Q: What does ML-DFT (r2SCAN) give for a W₃Cd/a-HfO₂ gate stack, with 4.5 O/nm² at the interface (remark: a learned potential made the glass)?
A: The work of separation with slabs frozen at the interface geometry is 2.77 J/m^2.

Q: What does ML-DFT (r2SCAN) give for a crystalline AuRh/a-Al₂O₃ gate stack (remark: a learned potential made the glass)?
A: The work of separation with slabs frozen at the interface geometry is 0.83 J/m^2.

Task: estimate the ML-DFT (r2SCAN) result for an Os₃Ba/a-HfO₂ gate stack (remark: a learned potential made the glass).
Answer: work of separation with slabs frozen at the interface geometry 1.94 J/m^2

Q: What does ML-DFT (r2SCAN) give for a Pt₃Ta/a-Al₂O₃ gate stack, with 2 O/nm² at the interface (remark: a learned potential made the glass)?
A: The work of separation with slabs frozen at the interface geometry is 2.36 J/m^2.